According to ML-r2SCAN, Ca2Zr2Si3N8 [P-1] has an electronic polarizability αe of 28 Å³ per formula unit. According to ML-r²SCAN+U, Zn6Fe23O40 [Cm] has an electronic polarizability αe of 54 Å³ per formula unit. At the ML-HSE06 level, KNaNbOF5 [P4/nmm] shows an electronic polarizability αe of 9 Å³ per formula unit. At the ML-r²SCAN and HSE06 level, Zn2Ga2O5 [Cm] shows an electronic polarizability αe of 11 Å³ per formula unit.